Crystal & Space group & Functional & Elastic constant (C12) [GPa] \\
\hline
Ti$_4$ZnGa$_3$ & I4/m & ML-r2SCAN meta-GGA & 94 \\
Nb$_4$MnRu$_5$ & Cmmm & ML-r2SCAN meta-GGA & 178 \\
Cu6Si2AgAu3 & R-3m & ML-r2SCAN meta-GGA & 126 \\
Ba$_3$WO$_5$Br$_2$ & Cmcm & ML-r2SCAN meta-GGA & 27 \\
HfHgCuAu & P4mm & ML-r2SCAN meta-GGA & 112 \\
DyTaO4 & P21/c & ML-r2SCAN meta-GGA & 121 \\
ErMo$_2$ & P6$_3$/mmc & ML-r2SCAN meta-GGA & 143 \\
RbAsO$_3$ & P$\bar{1}$ & ML-r2SCAN meta-GGA & 17 \\
TiPt$_2$As$_2$ & P2$_1$/c & ML-r2SCAN meta-GGA & 123 \\
Sr$_8$Al$_{12}$Ga$_4$Ni$_4$Te$_3$Pd$_3$ & P$\bar{6}$m2 & ML-r2SCAN meta-GGA & 43 \\
TbPd2Au & P4/mmm, No. 123 & ML-r2SCAN meta-GGA & 114 \\
CuAs$_2$Se$_2$S$_2$ & C2 & ML-r2SCAN+rVV10 & 19 \\